## Y11Ir5O28 (P1, No. 1)
ML-r2SCAN results
predicted band gap Eg: 0.13 eV

## Ca3Ga2P4 (C2/c, No. 15)
ML-r2SCAN results
optical permittivity ε_opt: 8.6